Predictions of a model fitted to DFT (not simulated directly)

At the ML-r2SCAN level, InAl2AsSe2 (I-4m2) shows a clamped-ion dielectric permittivity ε(∞) of 7.60.
According to ML-r2SCAN+rVV10, K2TeSe3 (P213) (at 300 K) has a monoisotopic lattice thermal conductivity of 0.34 W/m·K.
According to ML-r2SCAN+rVV10 with HSE06 band edges, a cubic LaZn(110)/wurtz-kesterite Ag2ZnSiS4(010) stack (remark: this method failed a lab check) has an electron injection barrier of 0.73 eV.
At the ML-r2SCAN level, Co0.52Fe0.34B0.14 metallic glass (remark: a learned potential made the glass) shows a dens. of 8.08 g/cc.
According to ML-r2SCAN, the (010) surface of Na11Zn2O8 (Pmm2) has a surface energy σ of 0.57 J/m^2.
According to ML-r2SCAN with HSE06 band edges, the ZrIr3/CdSe(0001) interface (remark: this method failed a lab check) has an electron injection barrier of -0.44 eV.
At the ML-r2SCAN level, ErVGe (P4/nmm) shows a Drude plasma energy ħΩ_p of 2.91 eV.
At the ML-r2SCAN+rVV10 level, LiMo2O6 (R-3m) shows a shear modulus of 86 GPa.
At the ML-r2SCAN with HSE06's shift level, amorphous Ta oxynitride with 25% N (remark: a learned potential made the glass; this method failed a lab check) shows a predicted band gap energy by the Tauc method of 3.57 eV.
At the ML-HSEsol level, AlTlZn2As2O2 (Pbca) shows a predicted bandgap energy of 0.43 eV.
According to ML-r2SCAN+rVV10, Lu9Si22Ge2N41 (P21/c) has a shear modulus of 116 GPa.
According to ML-r2SCAN+D3, amorphous Ge6Sb5Se89 (remark: a learned potential made the glass) has a formation energy E_f of 0.02 eV atom⁻¹.